| formula | symmetry | case | method | remark | result |
|---|---|---|---|---|---|
| amorphous Al74La13Ba13 oxynitride with 32% N | - | - | ML-r2SCAN+rVV10 | a learned potential made the glass | formation energy -2.64 eV/atom |
| SnTiO4 | P1 | neutral Sn vacancy, Sn-rich | ML-DFT-r2SCAN | - | E_form 9.81 eV |